Output of a DFT surrogate for known or invented materials (not simulated directly).

## CdCu2Ge2Rh14 (I4/mmm)
ML-DFT-r2SCAN results
plasma frequency along the direction where it is highest: 4.0 eV

## orthorhombic Zr<sub>5</sub>Al<sub>9</sub>CrSi<sub>2</sub>B<sub>6</sub> (Pca2<sub>1</sub>, No. 29)
ML-DFT-r2SCAN results
luminous transmittance T<sub>lum</sub> for a 10 nm thin film: 19 %

## monoclinic Ca<sub>2</sub>GaAs<sub>2</sub> (C2/m, No. 12)
ML-DFT-r2SCAN results
interband imaginary permittivity ε″ at 1.5 eV: 6.1

## monoclinic SnH<sub>21</sub>C<sub>21</sub>N<sub>9</sub>O<sub>4</sub> (P2<sub>1</sub>/c, No. 14)
ML-r2SCAN+rVV10 shifted to the HSE06 gap results
birefringence Δn at 589 nm: 0.5